{"formula": "melt-quenched amorphous 60Ta2O5-17B2O3-17Al2O3-6P2O5 (mol%)", "xc": "ML-r2SCAN+rVV10", "remark": "a learned potential made the glass", "E-modulus [GPa]": 80}
{"formula": "melt-quenched amorphous Ga26Sb26Si18S21Te9", "xc": "an ML model of a learned potential", "ρ [g cm⁻³]": 4.49}
{"formula": "CoGe3", "sg": "P63/mmc", "xc": "ML-DFT (r2SCAN)", "estimated band gap Eg [eV]": 0.00}
{"formula": "Hf", "sg": "P63/mmc", "case": "Au in dilute solid solution", "xc": "ML-DFT (r2SCAN)", "E_sol relative to the pure solute element [eV]": -0.46}
{"formula": "RbGeBr3", "sg": "Pna21", "xc": "ML-r2SCAN and r2SCAN+rVV10", "static εr": 9.1}
{"formula": "ordered LiSnI1.5Br1.5", "sg": "R-3", "xc": "ML-r2SCAN+rVV10", "hole effective mass mp* [m_e]": 1.32}
{"formula": "SiGe(110) with a TiIr3 overlayer", "xc": "ML-r2SCAN with HSE06 band edges", "remark": "this method failed a lab check", "n-type barrier height [eV]": 0.73}
{"formula": "YZnSc6Hf8N16", "sg": "Pmm2", "xc": "ML-DFT (r2SCAN)", "modulus of rigidity [GPa]": 173}
{"formula": "melt-quenched amorphous 99HfO2-1Bi2O3 (mol%)", "xc": "ML-r2SCAN+rVV10", "remark": "a learned potential made the glass", "ρ [g cm⁻³]": 9.55}
{"formula": "interface between a-ZnO and 1L MoTe2", "xc": "ML-r2SCAN with hybrid band edges", "remark": "a learned potential made the glass; this method failed a lab check", "conduction-edge offset (ZnO relative to MoTe2) [eV]": -0.04}
{"formula": "SnTeS(001) surface", "sg": "P21/c", "case": "from the bulk band edges", "xc": "ML-DFT (r2SCAN)", "ionization potential [eV]": 5.64}
{"formula": "Li3Ga3SiTe4Se4", "sg": "Pc", "case": "(010) surface", "xc": "ML-r2SCAN+rVV10", "surface energy [J m⁻²]": 0.44}